# ML estimates for real and hypothetical materials

ML-r²SCAN+rVV10 run on monolayer SnO on PdBi2 finished: unrelaxed work of separation = 0.25 J/m²
ML-r²SCAN+rVV10 with HSE06 band edges run on CuNbO3 (110) [C2/m]/MgTa2O6 (100) [P42/mnm] heterojunction finished: valence offset (film less substrate) = 2.00 eV
ML-r²SCAN run on tetragonal YRu2Si2 (space group I4/mmm), pair of Ru_Si and Si_Ru antisite defects, charge: 0 finished: energy to exchange two nearby atoms = 3.79 eV
ML-r²SCAN+rVV10 run on monoclinic Ac4Ce2Mg8Tl6Bi2Te17 (space group C2/m) finished: electron effective mass = 0.85 m_e
ML-r²SCAN run on cubic Cr (elemental chromium) (space group Im-3m), isolated W solute atom finished: heat of solution from its element = 0.78 eV
ML-r²SCAN run on hexagonal Ti11Ga2Sn2P3 (space group P-62m) finished: shear modulus = 76 GPa
ML-r²SCAN+rVV10 run on monoclinic ScF3 (scandium(III) fluoride) (space group C2/m) finished: shear modulus = 18.7 GPa
ML-r²SCAN+rVV10 run on amorphous 71HfO2-21.5ZrO2-7.5Al2O3 (mol%) (remark: a learned potential made the glass) finished: density = 8.03 g/cm³
ML-r²SCAN+rVV10 run on Ir (111) [Fm-3m] on an OsAl2 (001) [I4/mmm] substrate (remark: this method failed a lab check) finished: work of separation = 4.67 J/m²
ML-PBEsol run on Nb3B2 (space group P4/mbm) finished: resistivity at 300 K = 8.5 μΩ cm
ML-r²SCAN+rVV10 run on Cmcm TiSi2(010) on F-43m CuI(110) (remark: this method failed a lab check) finished: work of separation = 1.23 J/m²
ML-HSE06 run on monoclinic Sr6CuAg2As9 (space group C2) finished: estimated band gap = 0.22 eV
ML-r²SCAN+rVV10 run on triclinic Li3Sc2InTe4S2 (space group P-1) finished: hole mass = 0.49 m_e
ML-HSE06+SOC run on Al0.625Ga0.375As0.875Sb0.125/GaSb on InP(001) (remark: this method failed a lab check) finished: electron barrier from the first layer into the second = 0.14 eV
ML-RPBE run on tetragonal Ti32BC24N7(001) (space group P4/mmm) finished: adsorption energy of O by RPBE = -0.35 eV
ML-r²SCAN run on Li4SrN2 (space group I41/amd) finished: bulk modulus = 53 GPa
ML-r²SCAN run on amorphous SiO2/HfO2 with an oxide layer of 75% Ce and 25% Sc (remark: a learned potential made the glass; this method failed a lab check; the HfO2 is largely crystalline) finished: threshold shift = -0.438 V
ML-G0W0 with spin-orbit coupling run on trigonal Cd4TeS3 (space group P3m1) finished: estimated band gap = 0.92 eV
ML-HSE06 run on monoclinic Bi(HSeO3)(SeO3) (space group Cc), N on the O site (NO) (remark: further charges may be stable) finished: transition level above valence band (0/-1) = 1.38 eV
ML-r²SCAN with hybrid band edges, after melting in r²SCAN run on a-TiO2 gate dielectric on SiGe (remark: this method failed a lab check) finished: electron barrier = 0.42 eV
ML-HSE06 run on triclinic BaHfMg2CrMoO11 (space group P1), vacant Cr site (VCr) (remark: further charges may be stable) finished: transition level above valence band (+1/0) = 1.91 eV
ML-r²SCAN+rVV10 run on monoclinic SrBeTl6Re3I16Cl6 (space group P21/m) finished: hole mass = 3.17 m_e
ML-r²SCAN+rVV10 run on monoclinic Na12B9C9I2O2 (space group P21) finished: estimated band gap = 0.00 eV
an ML model of a learned potential run on amorphous 34.8Al2O3-58.2SiO2-7.1La2O3 (mol%) finished: density = 2.98 g/cm³